Estimated by a model fitted to DFT

According to ML-r²SCAN+rVV10, tetragonal LaOF(001) grown on β-YSF(0001) has an ideal work of separation (W_sep) of 1.49 J/m^2. At the ML-r²SCAN+rVV10 level, monoclinic Pd5B2(100) grown on ferroelectric orthorhombic HfO2(210) (remark: this method failed a lab check: work of separation) shows an ideal work of separation (W_sep) of 1.4 J/m^2. At the ML-r²SCAN+rVV10 level, β-Ta2N(0001) grown on orthorhombic Cu2GeTe3(121) shows an ideal work of separation (W_sep) of 3.26 J/m^2. According to ML-r²SCAN+rVV10, bcc V(110) grown on orthorhombic BaCu2Se2(001) (remark: this method failed a lab check: work of separation) has an ideal work of separation (W_sep) of 3.26 J/m^2. According to ML-r²SCAN+rVV10, fcc Rh(111) grown on tetragonal NbAs(101) has an ideal work of separation (W_sep) of 4.07 J/m^2. At the ML-r²SCAN+rVV10 level, Fm-3m ScAs(100) on P63/mmc WS2(0001) (remark: this method failed a lab check: work of separation) shows an ideal work of separation (W_sep) of 0.3 J/m^2. According to ML-r²SCAN+rVV10, rhombohedral Ba3As2O8(01-12) grown on ilmenite-type CaSnO3(10-14) has an ideal work of separation (W_sep) of 1.11 J/m^2. At the ML-r²SCAN+rVV10 level, the Pt(001)/AlF3(10−10) (rhombohedral trifluoride structure) interface (remark: this method failed a lab check: a work of adhesion's change between two substrates) shows a separation work of 0.23 J/m^2.